Estimates, from a fitted model

# ML-estimated energy gap [eV]
Cs2AgBiI2.17Br3.83 = 2.2
Zn$_{0.2}$Mg$_{0.8}$Ga$_{2}$O$_{4}$ (zinc magnesium gallium oxide) = 5.2
Ag$_{2}$SiSe$_{3}$ = 1.9
GaSe0.35Te0.65 = 1.6
Cs$_{2}$KYCl$_{6}$ (cesium potassium yttrium chloride) = 6.8
Br$_{3}$N = 2.8
Cu$_{1.87}$Pd$_{0.05}$N$_{0.09}$O$_{0.99}$ = 2.3
ScAs$_{3}$O$_{9}$ = 4.9
Tb$_{2}$K$_{2}$Sb$_{2}$S$_{9}$ = 2.0
K$_{2}$TeBr$_{4}$I$_{2}$ = 1.7
SmKGeTe$_{4}$ = 1.1
Co$_{2}$BP$_{3}$O$_{12}$ (P6$_{3}$/m, no. 176) = 3.5
La$_{0.8}$Ce$_{0.2}$P$_{7}$ (lanthanum cerium phosphide) (P2$_{1}$/c, no. 14) = 0.80
Ti$_{0.8}$Ni$_{0.2}$O$_{2}$ (titanium nickel oxide) = 2.3
RbTbZr2CdTe7 = 0.65
RbCuHfS3 = 1.6
ReCdSc$_{2}$Pr$_{3}$O$_{12}$ = 1.9
Cd$_{3}$Sn$_{2}$Cl$_{2}$O$_{4}$ (I4/mmm, no. 139) = 2.6
Ba10Al4SnS17 = 3.1
Ag$_{5.94}$Rb$_{0.06}$PS$_{5}$Br = 2.1
Cd$_{2}$Al$_{2}$TiSrO$_{8}$ = 3.9
B$_{0.1}$In$_{0.9}$As = 0.44
Li$_{0.95}$AlAg$_{0.05}$O$_{2}$ (lithium aluminum silver oxide) = 5.9
AlC$_{2}$ (aluminum carbide) = 2.2
BaCl6Tl4 = 3.7
Ba$_{2.85}$Sr$_{0.15}$GeI$_{2}$ = 1.0
S$_{0.04}$Sb$_{2}$Te$_{2.96}$ = 0.28
Zr0.2Hf0.8SiO4 = 7.2
Re$_{3}$Se$_{7}$I$_{7}$ = 1.1
Al$_{4}$Ge$_{3}$Sb$_{4}$Te$_{6}$ = 0.68
Zn0.02TePb0.98 = 0.34
Ni$_{1.72}$Zn$_{1.16}$Sn$_{0.99}$Se$_{3.8}$Te$_{0.2}$ = 0.77